# ML estimates for known or invented materials (not simulated directly)

1. SnCo3Na2K6F16 (Pmna): ML-DFT (r2SCAN) effective mass of electrons 16 m₀
2. Ac4NdN5 (I4): ML-DFT (r2SCAN) effective mass of electrons 0.3 m₀
3. AsV3P6O24 (R3): ML-r²SCAN+U effective mass of electrons 8 m₀
4. V3SbO10 (P1): ML-r²SCAN+rVV10 effective mass of electrons 2.0 m₀
5. body-centered tetragonal Li3BN2: ML-HSE06 with spin-orbit coupling where it matters, over all directions effective mass of electrons 0.6 m₀
6. MoHfO4 (Pc): ML-r²SCAN+U effective mass of electrons 3 m₀
7. C10H14FN5O5 (P2_1): ML-r²SCAN+rVV10 effective mass of electrons 10 m₀
8. MgPtO3 (Pnma): ML-DFT (r2SCAN) effective mass of electrons 1.7 m₀